{"compound": "R-3m CaCN2(01-12) on F-43m CuI(110)", "method": "ML-r2SCAN+rVV10 with HSE06 band edges", "VBO (CaCN2 relative to CuI) [eV]": -1.2}
{"compound": "tetragonal HgCdTe2(001) [zincblende (100)]/cubic YPtSb(110) heterojunction", "method": "ML-r2SCAN+rVV10 with HSE06 band edges", "VBO (HgCdTe2 relative to YPtSb) [eV]": -1.0}